Within ML-r2SCAN+rVV10, the triclinic Sb9H11Cd2NO13(1-10) surface in P-1, No. 2 is found to have an occupied surface-state energy referenced to the valence band top of 0.247 eV.

the tetragonal HfO2(001) surface in I41/amd, No. 141 was studied in ML-r2SCAN meta-GGA, where its occupied surface-state energy referenced to the valence band top equals 0.73 eV.

The (101) surface of CaZnPdO4 in Imma was studied in ML-r2SCAN meta-GGA, where its occupied surface-state energy referenced to the valence band top equals 0.191 eV.

the monoclinic Ca2BaTe3(101) surface in Pm, No. 6 was studied in ML-r2SCAN meta-GGA, where its occupied surface-state energy referenced to the valence band top equals 0.183 eV.

the triclinic PbAg4Co2GaF14(201) surface in P-1, No. 2 was studied in ML-r2SCAN+U, where its occupied surface-state energy referenced to the valence band top equals 0.194 eV.

Within ML-r2SCAN meta-GGA, the (100) surface of CaSiN2 in Pna21 is found to have an occupied surface-state energy referenced to the valence band top of 0.390 eV.

The (001) surface of CaCoF4 in I4/mcm was studied in ML-r2SCAN+U, where its occupied surface-state energy referenced to the valence band top equals 0.403 eV.

Within ML-r2SCAN meta-GGA, the monoclinic C12H12O4(11-2) surface in C2/m, No. 12 is found to have an occupied surface-state energy referenced to the valence band top of 0.227 eV.

Within ML-r2SCAN meta-GGA, the monoclinic SnGe2O6(11-2) surface in C2/c, No. 15 is found to have an occupied surface-state energy referenced to the valence band top of 0.55 eV.

Within ML-r2SCAN meta-GGA, the orthorhombic FeMg2Rb2H8(100) surface in Pbam, No. 55 is found to have an occupied surface-state energy referenced to the valence band top of 0.311 eV.

the triclinic RbYSeO3Cl2(011) surface in P-1, No. 2 was studied in ML-r2SCAN meta-GGA, where its occupied surface-state energy referenced to the valence band top equals 0.296 eV.

the monoclinic MoSr3N4(001) surface in C2/c, No. 15 was studied in ML-r2SCAN meta-GGA, where its occupied surface-state energy referenced to the valence band top equals 0.213 eV.

Within ML-r2SCAN meta-GGA, the (010) surface of Cd2MgO3 in Imm2 is found to have an occupied surface-state energy referenced to the valence band top of 0.223 eV.

the trigonal NiSb2O6(10-12) surface in P-31m, No. 162 was studied in ML-r2SCAN+U, where its occupied surface-state energy referenced to the valence band top equals 0.59 eV.

Within ML-r2SCAN meta-GGA, the monoclinic Mg4BaO5(010) surface in C2/m, No. 12 is found to have an occupied surface-state energy referenced to the valence band top of 0.255 eV.

Within ML-r2SCAN meta-GGA, the triclinic TiMgO3(1-21) surface in P-1, No. 2 is found to have an occupied surface-state energy referenced to the valence band top of 0.473 eV.